Estimated by a model fitted to DFT

## cubic TiN (100) on top of trigonal Ni<sub>2</sub>In<sub>3</sub> (01-11)
ML-r²SCAN+rVV10 results
work per unit area to separate the interface into two free surfaces: 1.8 J/m²

## orthorhombic ScGe (010) on top of monoclinic Cu<sub>2</sub>SnS<sub>3</sub> (010)
ML-r²SCAN+rVV10 results
remark: this method failed a lab check: work of separation
work per unit area to separate the interface into two free surfaces: 1.72 J/m²